Rough figures, taken from calculations and perturbed at random.

The value we adopt for the approximate DFT-r2SCAN segregation energy at the most favorable site of nickel containing dissolved rhenium at 450 kelvin is about -0.05 eV.
Approximate DFT-HSE06 | Si interstitial migration in zinc-blende boron arsenide (F-43m, charge state +2) (remark: In r2SCAN a form with the displaced host atom further from the guest, or the host further rearranged, lies up to 0.8 eV below the lowest compact form) | 3D migration energy barrier Em | 1.22 eV
Checked the approximate DFT-r2SCAN energy of the lowest-lying structure found with net charge +2 and pair distance 4.87 Å, referenced to the closest pair for a pair made of an O-site vacancy and Zr replacing Hf in m-hafnia and got -0.11 eV.
What does approximate r²SCAN+rVV10 with HSE06 band edges give for the conduction band lineup (PtSeTe measured from HfS2) of a PtSeTe/HfS2 heterobilayer (remark: unreliable, as it has next to no gap)? about 1.18 eV.
Evaluating the (0 0 1) in-plane migration barrier for Si interstitial migration in corundum aluminum oxide (R-3c, charge state 0) with approximate DFT-HSE06 gives about 2.34 eV.
For a pair made of an interstitial H atom and Al replacing Hf in monoclinic hafnia, the pairing energy for Al_Hf¹⁻ + H_i¹⁺ → (Al_Hf-H_i)⁰ (energy released on pairing) at the approximate DFT-r2SCAN level of theory is 0.50 eV.
Going by approximate DFT-HSE06, the pairing energy for EF at the VBM (energy released on pairing) for P on In's site next to a vacancy of In in zinc-blende InP (F-43m) (remark: P_In–v_In(+1) can rearrange into a lower defect; P_In–v_In can rearrange into a lower defect; v_In(0) can rearrange into a lower defect; the host may rearrange around v_In(0); v_In can rearrange into a lower defect) should be 0.3 eV.
The predicted ΔE_seg (In0.25Ga0.75N bulk → interface) for substitutional P on the N site at the In0.25Ga0.75N/GaN(0001) interface (impurity sheet density 2.85×10¹⁴ cm⁻²), using approximate DFT-r2SCAN, is -0.2 eV.
If approximate DFT-HSE06 is used for Hf on Ga's site next to Hf on Ga's site in β-Ga2O3 (C2/m), the resulting pairing energy for Hf_Ga¹⁺ + Hf_Ga¹⁺ → (Hf_Ga-Hf_Ga)²⁺ (energy released on pairing) is about 0.0 eV.
